Estimates, from a fitted model

Columns: ML-estimated bandgap [eV]; ML-estimated thermal conductivity [W/(m K)]; ML-estimated formation enthalpy [eV/atom]; ML-estimated atomic volume [Å³]
LiGa0.74In0.26Te2 = 1.9 2.62 -0.70 30
RbV5Se8 = 0.26 1.58 -0.96 21
Ti4Nd2O11 = 3.3 2.19 -3.50 12.1
Nb2Mg0.05Fe0.95O6 = 1.7 2.51 -2.61 11.5
BaCo0.04Fe1.96O4 [#36] = 2.3 3.25 -2.18 15.4
Rb2Ca3O8 = 4.3 1.66 -1.99 15.7
CoCr2MnO6 = 1.5 4.69 -2.05 10.1
Ag3Ho2RbS5 = 2.4 0.73 -1.36 23
Re2TiRbTe5S2 = 0.32 0.89 -0.56 28
PdCuScS3 [#63] = 1.0 2.05 -1.12 17.7
Si4P4Rh = 1.8 12.0 -0.49 16.8
CaTeMo2O9 = 3.3 1.43 -2.08 13.9
Fe2Pr2S2O3 [#139] = 1.7 2.61 -2.34 15.9
CsBaF3 = 9.8 1.55 -3.64 24
Ag3FeC6O6 = 2.9 1.63 -0.55 14.6
Cu0.665Ga0.6223In0.0127Ge0.36S2 = 2.3 1.91 -0.66 19.7